Surrogate-model predictions

According to ML-estimated r2SCAN, S hopping between interstitial positions in indium(III) phosphide (q=-2) has a migration barrier of 1.11 eV.

At the ML-predicted r2SCAN level, vacancy-assisted diffusion of substitutional Sr on B sites in boron nitride [F-43m] (zinc-blende, q=-4) shows a migration barrier of 3.67 eV.

At the ML-predicted r2SCAN level, Fe hopping between interstitial positions in aluminum nitride (q=+3) shows a migration barrier of 2.09 eV.

According to estimated r2SCAN, S hopping between interstitial positions in zinc(II) oxide (q=+4) has a migration barrier of 1.68 eV.

According to ML-estimated HSE06, Ga hopping between interstitial positions in zinc(II) selenide (q=+1) has a migration barrier of 0.89 eV.

At the ML-estimated r2SCAN level, In hopping between interstitial positions in copper(I) oxide [Pn-3m] (cuprite, q=+1) shows a migration barrier of 0.32 eV.

According to surrogate HSE06, Mo hopping between interstitial positions in indium(III) oxide [Ia-3] (bixbyite, q=+3) has a migration barrier of 1.78 eV.

At the ML-HSE06 level, vacancy-assisted diffusion of substitutional F on C sites in silicon carbide [P6<sub>3</sub>mc] (4H, q=+1) shows a migration barrier of 3.95 eV.